tantalum cobalt boride (Ta<sub>3</sub>Co<sub>4</sub>B<sub>7</sub>) [Cmcm, no. 63], (010)-oriented surface / an ML model of the study of adsorption in HSE06 (starting from r²SCAN's structures) / adsorption energy of OH by HSE06 -0.43 eV
Ac2LuAlGe3O12 [R3m] / ML-r2SCAN / static dielectric constant 18.0
CuAlSeS [I212121], interstitial H / ML-r²SCAN with HSE06 band edges (remark: further charges may be stable) / transition level above valence band (0/-1) 1.29 eV
amorphous Ge22Ga10Si5Te63 / ML-r²SCAN+D3 (remark: a learned potential made the glass) / predicted gap without tail states 1.01 eV
titanium chromium aluminum carbide (TiCrAlC) [P-3m1, no. 164], (10-10)-oriented surface / ML-r2SCAN / surface energy 2.02 J/m²
magnesium mercury telluride (Mg<sub>2</sub>HgTe<sub>3</sub>) [Pnnm, no. 58], magnesium vacancy hopping, ion charge: 1, path: the easiest / ML-HSE06 on a learned potential's paths / migration barrier 0.70 eV
Al0.25Ga0.75N/In0.125Al0.875N on AlN(0001) / ML-HSE06+SOC (remark: this method failed a lab check) / electron barrier from the first layer into the second 0.26 eV
La3Zn8Co5Sb2Rh12 [R3m] / ML-r²SCAN, quasi-harmonic to first order / mean linear thermal expansion at 300 K by r2SCAN 11.2 10⁻⁶/K
CrIn9Ga3C3 [Imm2] / ML-r2SCAN / predicted band gap 0.00 eV
a-Si–Y–O–N (28.5 at.% Si, 7.6 at.% Y, 55 at.% O and 8.9 at.% N) / ML-HSE06 (remark: a learned potential made the glass) / predicted gap with tail states 4.94 eV
film of Fm-3m HfC(100) on P-3m1 SnS<sub>2</sub>(0001) / ML-r²SCAN+rVV10 with HSE06 band edges (remark: this method failed a lab check) / electron barrier 0.27 eV
Fd-3m Si(111)/Fm-3m Cs<sub>2</sub>ZrCl<sub>6</sub>(111) interface / ML-r²SCAN+rVV10 with HSE06 band edges / valence offset (film less substrate) 3.15 eV
As9 P2 Rb3 [Pbcn, no. 60] / ML-r²SCAN+rVV10 / electron effective mass 0.94 electron masses
P-3m1 MgI2(0001) on R-3m AgInO2(01-12) / ML-r²SCAN+rVV10 with HSE06 band edges / valence offset (film less substrate) -0.82 eV
Al12 Ho1 Ir1 Pb1 Y1 (11-21) [P-62m, no. 189] / ML-r2SCAN / work function 4.13 eV
amorphous Si81Al12Y7 oxynitride with 48% N / ML-r²SCAN+rVV10 (remark: a learned potential made the glass) / density 3.00 g/cm³
nickel boride (Ni<sub>5</sub>B<sub>3</sub>) [P-1, no. 2], (010)-oriented surface / ML-r2SCAN / surface energy 2.34 J/m²
ZrN(100) contact to 1L-HfS<sub>2</sub> / ML-r²SCAN+rVV10 / unrelaxed work of separation 1.74 J/m²
interface between Pd(001) and TiAl-terminated Ti<sub>3</sub>AlC(001) (antiperovskite type) / ML-r²SCAN+rVV10 (remark: this method failed a lab check) / work of separation 4.80 J/m²
Pb in the Ag matrix (T = 600 K) / ML-r2SCAN / free energy of segregation to grain boundaries -0.30 eV
potassium hafnium telluride (KHf<sub>2</sub>Te<sub>3</sub>) [P-3m1, no. 164] / ML-PBEsol / predicted band gap 0.00 eV
manganese copper tin germanide (Mn<sub>2</sub>CuSnGe) [Pmma, no. 51], Mn<sub>i</sub> migration, path: the easiest / ML-r²SCAN on a learned potential's paths / migration barrier 0.70 eV
amorphous Si45Ba40Zr15 oxynitride with 14% N / ML-r²SCAN with HSE06's shift (remark: a learned potential made the glass; this method failed a lab check) / predicted Tauc gap 4.50 eV
At1 Br1 Cl1 Na3 [Fddd, no. 70] / ML-r²SCAN+rVV10 / electron effective mass 0.31 electron masses
crystalline La<sub>3</sub>W gate on a-ZrO<sub>2</sub>, interfacial oxygen 7 nm⁻² / ML-r2SCAN (remark: a learned potential made the glass) / unrelaxed work of separation 3.71 J/m²
AlN(10-10) contacted by ScPt / ML-r²SCAN with HSE06 band edges (remark: this method failed a lab check) / electron barrier 2.60 eV
B3 Er12 In2 Se10 [C2/m, no. 12] / ML-r2SCAN / formation energy -1.63 eV per atom
film of P2<sub>1</sub>/m MoTe<sub>2</sub>(001) on P6<sub>3</sub>mc AlN(0001)A, lattice match 3 / ML-r²SCAN+rVV10 with HSE06 band edges (remark: this method failed a lab check) / electron barrier 2.37 eV
a-Hf–Al–Si–O (17.5 at.% Hf, 13.9 at.% Al, 4.3 at.% Si and 64.3 at.% O) / ML-r2SCAN (remark: a learned potential made the glass) / static dielectric constant 12.9
F-43m BN(100) on R-3c LaAlO3(11-20) / ML-r²SCAN+rVV10 with HSE06 band edges / valence offset (film less substrate) 2.00 eV
TlSmMo2O8 [P4/nnc], Mo on Sm's site, in the growth that favours it most / ML-r²SCAN with HSE06 band edges (remark: further charges may be stable) / formation energy with Fermi level in mid gap 1.39 eV
H-terminated diamond(110) contacted by C<sub>49</sub>-TiSi<sub>2</sub> / ML-r²SCAN with HSE06 band edges (remark: this method failed a lab check) / electron barrier 4.89 eV